Rough figures, taken from calculations and perturbed at random.

Question: For V_Ag-mediated Au_Ag diffusion in Ag, what is the diffusivity activation energy EA in approximate r2SCAN meta-GGA? Answer: about 1.72 eV.
The predicted diffusivity activation energy EA for V_Mo-mediated Ti_Mo diffusion in Mo, using approximate r2SCAN meta-GGA, is about 4.3 eV.
When V_Mo-mediated Cu_Mo diffusion in Mo is treated with approximate r2SCAN meta-GGA, the diffusivity activation energy EA is 3.8 eV.
Entry for V_Co-mediated Si_Co diffusion in hcp Co: approximate r2SCAN meta-GGA diffusivity activation energy EA = about 2.99 eV.
The diffusivity activation energy EA obtained with approximate r2SCAN meta-GGA for Re migration by the vacancy mechanism in Ni (Fm-3m, fcc, on Ni's site, paired with a vacancy of Ni) is 3.54 eV.
Checked the approximate r2SCAN meta-GGA diffusivity activation energy EA for V_Mo-mediated Mn_Mo diffusion in Mo and got about 4.61 eV.
When V_Ag-mediated Ni_Ag diffusion in Ag is treated with approximate r2SCAN meta-GGA, the diffusivity activation energy EA is 1.07 eV.
We consider V_Ir-mediated Co_Ir diffusion in Ir, for which the approximate r2SCAN meta-GGA diffusivity activation energy EA is 3.8 eV.
Result for Cu migration by the vacancy mechanism in Ni (Fm-3m, fcc, on Ni's site, paired with a vacancy of Ni), approximate r2SCAN meta-GGA level, diffusivity activation energy EA: about 2.6 eV.
For a system consisting of V_Al-mediated Pd_Al diffusion in Al, the approximate r2SCAN meta-GGA diffusivity activation energy EA is about 1.77 eV.
According to approximate r2SCAN meta-GGA, the diffusivity activation energy EA for V_Ti-mediated Cu_Ti diffusion in hcp Ti equals about 3.50 eV.
The approximate r2SCAN meta-GGA result for the diffusivity activation energy EA of V_Nb-mediated Si_Nb diffusion in Nb is about 3.29 eV.
With approximate r2SCAN meta-GGA, the diffusivity activation energy EA for V_Ta-mediated Re_Ta diffusion in bcc Ta is about 4.92 eV.
For the diffusivity activation energy EA for V_Ag-mediated Sn_Ag diffusion in Ag, the approximate r2SCAN meta-GGA value is 1.75 eV.
Our approximate r2SCAN meta-GGA estimate of the diffusivity activation energy EA for V_Ni-mediated Zr_Ni diffusion in Ni is 2.68 eV.
Property: diffusivity activation energy EA; system: V_Ir-mediated Ru_Ir diffusion in Ir; approximate r2SCAN meta-GGA value: about 4.19 eV.
